Surrogate-model predictions

monoclinic HfO2, tin-chromium pair (Sn(Hf)–Cr(i)) by surrogate HSE06 → pair binding energy (positive means attraction) for Fermi level in the middle of the gap 0.25 eV
zincblende GaP, carbon-hydrogen pair (C(P)–H(i)) by surrogate HSE06 → pair binding energy (positive means attraction) for neutral defects 3.13 eV
theta-Al2O3, beryllium-carbon pair (Be(i)–C(i)) by estimated HSE06 → pair binding energy (positive means attraction) for (Be(i)–C(i))^4+ formed from Be(i)^2+ + C(i)^2+ -1.68 eV
argutite (GeO2), arsenic-copper pair (As(Ge)–Cu(i)) by ML-HSE06 → pair binding energy (positive means attraction) for Fermi level in the middle of the gap -0.2 eV
cubic GaSb, magnesium-oxygen pair (Mg(Ga)–O(i)) by ML-predicted HSE06 → pair binding energy (positive means attraction) for (Mg(Ga)–O(i))^1- formed from Mg(Ga)^1- + O(i)^0 0.27 eV
4H-SiC, selenium-vacancy pair (Se(Si)–Vac(C)) by ML-predicted HSE06 → pair binding energy (positive means attraction) for (Se(Si)–Vac(C))^0 formed from Se(Si)^0 + Vac(C)^0 3.7 eV
HfZrO4 (Pc), C on O's site next to Sb on Hf's site, an ordered alloy by ML-predicted HSE06 → pair binding energy (positive means attraction) for Fermi level at the host's own trapped hole's level -0.92 eV
InGaZnO4 (P2/m), Be on Ga's site next to Ti on Ga's site, an ordered alloy by estimated HSE06 → pair binding energy (positive means attraction) for (Be(Ga)–Ti(Ga))^0 formed from Be(Ga)^1- + Ti(Ga)^1+ 0.53 eV
wurtzite GaN, lithium-chromium pair (Li(Ga)–Cr(i)) by ML-estimated HSE06 → pair binding energy (positive means attraction) for Fermi level at the valence band maximum 3.02 eV
CaF2 (Fm-3m), Te on F's site next to Y on Ca's site by ML-predicted HSE06 → pair binding energy (positive means attraction) for (Te(F)–Y(Ca))^6+ formed from Te(F)^5+ + Y(Ca)^1+ -1.51 eV
2H-WSe2 (P63/mmc), hydrogen-tungsten pair (H(i)–W(i)) by ML-predicted HSE06 → pair binding energy (positive means attraction) for neutral defects 1 eV
wurtzite ZnO, chlorine-scandium pair (Cl(O)–Sc(Zn)) by ML-estimated HSE06 → pair binding energy (positive means attraction) for (Cl(O)–Sc(Zn))^2+ formed from Cl(O)^1+ + Sc(Zn)^1+ -0.75 eV
α-SnO (P4/nmm), tellurium-zinc pair (Te(O)–Zn(Sn)) by surrogate HSE06 → pair binding energy (positive means attraction) for Fermi level at the valence band maximum 0.65 eV
CuAu-I ordered In0.5Ga0.5As (P-4m2), hafnium-zinc pair (Hf(In)–Zn(Ga)), an ordered alloy by estimated HSE06 → pair binding energy (positive means attraction) for (Hf(In)–Zn(Ga))^0 formed from Hf(In)^1+ + Zn(Ga)^1- 0.28 eV
MgO (Fm-3m), interstitial N next to interstitial Ni by ML-HSE06 → pair binding energy (positive means attraction) for Fermi level at the valence band maximum -2.01 eV
diamond cubic Si (Fd-3m), interstitial Cr next to interstitial Li by ML-estimated HSE06 → pair binding energy (positive means attraction) for Fermi level in the middle of the gap -0.17 eV
2H-MoS2 (P63/mmc), Ta on Mo's site next to interstitial Li by ML-predicted HSE06 → pair binding energy (positive means attraction) for Fermi level at the valence band maximum 0.37 eV
hexagonal La2O3 (P-3m1), Mg on La's site next to Na on La's site by surrogate HSE06 → pair binding energy (positive means attraction) for (Mg(La)–Na(La))^3- formed from Mg(La)^1- + Na(La)^2- -0.06 eV
bixbyite Sc2O3, gallium-molybdenum pair (Ga(Sc)–Mo(Sc)) by surrogate HSE06 → pair binding energy (positive means attraction) for (Ga(Sc)–Mo(Sc))^2- formed from Ga(Sc)^1- + Mo(Sc)^1- 0.4 eV
hexagonal BN, vacancy-potassium pair (Vac(N)–K(i)) by ML-predicted HSE06 → pair binding energy (positive means attraction) for (Vac(N)–K(i))^1- formed from Vac(N)^1- + K(i)^0 2.97 eV
zinc-blende SiGe (F-43m), Bi on Si's site next to Sb on Si's site, an ordered alloy by ML-HSE06 → pair binding energy (positive means attraction) for neutral defects 0.34 eV
wurtzite BeO (P63mc), lithium-vacancy pair (Li(Be)–Vac(O)) by ML-HSE06 → pair binding energy (positive means attraction) for neutral defects 4.82 eV
wurtzite AlN (P63mc), Sn on Al's site next to Zr on Al's site by estimated HSE06 → pair binding energy (positive means attraction) for (Sn(Al)–Zr(Al))^2- formed from Sn(Al)^1- + Zr(Al)^1- 1.03 eV
sinoite (Si2N2O), selenium-beryllium pair (Se(O)–Be(i)) by surrogate HSE06 → pair binding energy (positive means attraction) for (Se(O)–Be(i))^0 formed from Se(O)^0 + Be(i)^0 0.95 eV